Machine-learning estimates:

Compound	Space group	Functional	Resistivity–mean free path product along the best axis [×10⁻¹⁶ Ω m²]
MnAuGa	P-62m	ML-r2SCAN	13.9
La4Si9GePd3Au3	P63/mmc, no. 194	ML-r2SCAN	19.2
Ti2AgC	P-3m1, no. 164	ML-r2SCAN	14.1
Cu3CdSbS5	P21, no. 4	ML-r2SCAN+rVV10	167
Ca2Zn4GaCu3	P-4m2, no. 115	ML-r2SCAN	9.2
CaMg6Zr2Co2	I4/mmm, no. 139	ML-r2SCAN	17.9
HfCrSi	I4/mmm, no. 139	ML-r2SCAN	14.7
MgCu5In2	P4/mmm	ML-r2SCAN	9.5
Ba2PtZnN	P21/m, no. 11	ML-r2SCAN+rVV10	17.2
BaPd3GeRu	Cmcm, no. 63	ML-r2SCAN	16.7
Sc2MoC2Se	P-3m1, no. 164	ML-r2SCAN	33.6
Ba2Ga4AlGe3	P-4m2, no. 115	ML-r2SCAN	13.8
Ba4CuAl	P21/c	ML-r2SCAN	42.3
CoNi4Ir4	I4/mmm, no. 139	ML-r2SCAN	7.3
Ca2Cu3As4	Ibam, no. 72	ML-r2SCAN	23.6
Ca2BiCu	P2221, no. 17	ML-r2SCAN+rVV10	253